Neural-network predictions for known or invented materials

Compound	Symmetry	Method	C_abs/V of a small sphere in water (700–1350 nm) [μm²/μm³]
Mg4Ti7Zn4CoRh16	R-3m, #166	ML-r2SCAN	4.25